crystal; theory; remark; interface separation energy [J/m2]
Pb(111) coating on Ca-terminated CaZrO3(010); ML-r2SCAN+rVV10; this method failed a lab check; 0.57
NiAl(110) coating on N-terminated ε-TaN-structured TaN(11−21); ML-r2SCAN+rVV10; this method failed a lab check; 2.54
In(101) coating on ZnWO4(010); ML-r2SCAN+rVV10; this method failed a lab check; 0.48
Sb(0001) coating on Pt2Si(101); ML-r2SCAN+rVV10; this method failed a lab check; 1.25
Ce(001) on V-ended V2AlC(0001) (211 MAX structure); ML-r2SCAN+rVV10; this method failed a lab check; 3.31
Ir(001) coating on Ga-terminated Ti2GaC(0001); ML-r2SCAN+rVV10; this method failed a lab check; 5.07
Pd(001) on Li2O(111) (antifluorite structure); ML-r2SCAN+rVV10; this method failed a lab check; 0.96
NiAl(110) on Ta2Si(112) (CuAl2 structure); ML-r2SCAN+rVV10; this method failed a lab check; 3.49
CuZn(110) coating on MoO2(010); ML-r2SCAN+rVV10; this method failed a lab check; 0.94
Cd(0001) coating on β-silicon nitride-structured Si3N4(0001); ML-r2SCAN+rVV10; this method failed a lab check; 0.79
Pt(111) coating on Ta-terminated Ta2N(10−11); ML-r2SCAN+rVV10; this method failed a lab check; 5.73
Au(001) on Sn-ended Ti2SnC(0001) (211 MAX structure); ML-r2SCAN+rVV10; this method failed a lab check; 2.19
Cu3Au(111) coating on N-terminated Ta2N(0001); ML-r2SCAN+rVV10; this method failed a lab check; 1.71
K(110) coating on Ta2O5(100); ML-r2SCAN+rVV10; this method failed a lab check; 0.80
Ni(001) coating on Ti-terminated Ti2AlC(0001); ML-r2SCAN+rVV10; this method failed a lab check; 5.63
CuAu(101) coating on AlF3(11−20); ML-r2SCAN+rVV10; this method failed a lab check; 0.29